Estimates from a network trained on simulations (not calculations):

## Sr<sub>5</sub>Al<sub>3</sub>In<sub>2</sub>Ir<sub>3</sub>Pt<sub>2</sub>(112) surface [#47]
ML-RPBE results
work function: 3.06 eV

## AgAlGe<sub>2</sub>O<sub>6</sub> [#15], Cr<sub>Al</sub>
ML-HSE06 results
remark: further charges may be stable
transition level above valence band (+1/0): 0.78 eV